Values estimated by a neural network for possibly hypothetical materials (not calculations)

ML-r2SCAN+rVV10 gives LiRbSiSe2S (space group C2/m) an atomic volume of 26.7 Å3/atom. ML-r2SCAN+rVV10 with HSE06 band edges predicts that the orthorhombic RuSb₂(010)/cubic Y₂O₃(110) heterojunction has a CBO (film − the substrate) of -2.61 eV. ML-r2SCAN+rVV10 predicts that fcc Au(100) with a hexagonal Pd₂Ge(101̄0) overlayer has a contact potential difference of -0.49 eV. ML-r2SCAN+rVV10 gives triclinic LaY₂GaO₆ (space group P1) an atomic volume of 13.7 Å3/atom. ML-r2SCAN gives orthorhombic Cu₂SbAs (space group Amm2) a D(E_F) of 0.342 per eV per atom. ML-r2SCAN gives MgIn4Au (space group C2/m) a C33 of 69 GPa. ML-HSE06 + spin-orbit coupling predicts that the CdSe₀.₈₇₅S₀.₁₂₅/In₀.₆₈₇₅Ga₀.₃₁₂₅As₀.₄₃₇₅Sb₀.₅₆₂₅ heterojunction, coherently strained to (110)-oriented InAs₀.₅P₀.₅ has a predicted bandgap of the second layer of 0.196 eV. ML-r2SCAN predicts that TaTi6Al3VC2 (space group Pmm2) has a largest atomic magnetic moment of 1.03 Bohr magnetons. ML-r2SCAN gives orthorhombic Cu₁₄SnSb (space group Amm2) an atomization energy per atom of 3.69 eV/atom. ML-r2SCAN+rVV10 with HSE06 band edges gives the point defect F_S in triclinic Ge₄Se₃S (space group P1̄) (at the chemical potential limit most favorable to the defect) (remark: further charges may be stable) a formation energy (charge +1, Fermi level at VBM) of 0.62 eV. ML-r2SCAN predicts that hexagonal Ti₆GeSb₂ (space group P6̄2m) has an average speed of sound of 3.48 km s⁻¹. ML-r2SCAN gives Y4Hf15Fe18Pd30W3 (space group P-6c2) a Debye temperature T_D of 309 K. ML-r2SCAN gives orthorhombic Zn₃Hf₂O₇ (space group Cmc2₁) a conduction-band polaron binding energy of 123 meV. ML-r2SCAN gives W2MnFe5B2 (space group P4/mbm) a minimum unscreened plasma frequency of 1.90 eV. ML-r2SCAN gives triclinic Li₅Ag₁₅Te₄As₃PO₁₆ (space group P1̄) an n-type DOS effective mass of 0.50 m0. ML-r2SCAN + spin-orbit coupling gives monoclinic CsAgZnBr₄ (space group P2₁/m) a spin-splitting energy ΔE (VB) of 0.00 meV.